Learned estimates of DFT results for known or invented materials (not first-principles results):

Ru3IrZnGa3 (space group R-3m), (11-20) surface by ML-RPBE -> adsorption energy of H by RPBE -0.46 eV